Machine-learning estimates, not calculations

When P-AuBr(001) with a cubic Si(100) overlayer is calculated with ML-estimated r²SCAN+rVV10, the separation work is 0.46 J m-2.
When cubic YZn(110) with a cubic Co₂MnGa(110) overlayer is calculated with ML-estimated r²SCAN+rVV10, the separation work is 3.17 J m-2.
We ran ML-estimated r²SCAN+rVV10 on tetragonal W₅Si₃(110) with an orthorhombic Fe₃C(010) overlayer and found that its separation work is 4.87 J m-2.
We ran ML-estimated r²SCAN+rVV10 on fcc Ag(100) with an orthorhombic ScGe(001) overlayer and found that its separation work is 1.72 J m-2.
When cubic V₃Ge(100) with a tetragonal VNi₃(101) overlayer is calculated with ML-estimated r²SCAN+rVV10, the separation work is 4.81 J m-2.
We ran ML-estimated r²SCAN+rVV10 on bcc Nb(110) with an orthorhombic PdSi(111) overlayer and found that its separation work is 4.31 J m-2.
When cubic LaNi₂(110) with an orthorhombic Pd₇Se₄(010) overlayer is calculated with ML-estimated r²SCAN+rVV10, the separation work is 3.36 J m-2.
We ran ML-estimated r²SCAN+rVV10 on an Ag(001)/Y-terminated aluminium diboride-type YB₂(112̄1) stack (remark: this method has passed no lab check, and failed one on pairs that react) and found that its ideal work of separation (W_sep) is 1.93 J m-2.
We ran ML-estimated r²SCAN+rVV10 on a Cu(001)/anti-anatase-type Mo₂N(101) stack (remark: this method has passed no lab check, and failed one on pairs that react) and found that its ideal work of separation (W_sep) is 3.07 J m-2.
We ran ML-estimated r²SCAN+rVV10 on R-3m CdCl2(0001) on Pm-3m Ca3PN(110) and found that its separation work is 0.51 J m-2.
When I4/mmm Y2BiO2(001) on C2/m Hf2Te(001) is calculated with ML-estimated r²SCAN+rVV10, the separation work is 1.59 J m-2.
We ran ML-estimated r²SCAN+rVV10 on an Au(001)/TiO2-terminated cubic perovskite-type BaTiO₃(001) stack (remark: this method failed a lab check: a work of adhesion's change between two substrates) and found that its ideal work of separation (W_sep) is 0.96 J m-2.